Neural-network predictions for possibly hypothetical materials (not first-principles results)

| formula | symmetry | system | functional | remark | result |
|---|---|---|---|---|---|
| Cu2Pt11Mg5 | P4/mmm | (113) facet | ML-r²SCAN | - | WF 4.74 eV |
| GaSb | F-43m | Si on Ga's site | ML-DD-RSH-CAM | further charges may be stable | (+/0) CTL above the VBM 0.96 eV |
| ScCsS2 | C2/c | neutral Va_S, sulfur-rich environment | ML-r2SCANh | - | formation enthalpy 4.76 eV |
| Ga deposited on 3C-SiC (001) | - | - | ML-r2SCAN with HSE06 band edges | this method failed a lab check | ΦBn 0.48 eV |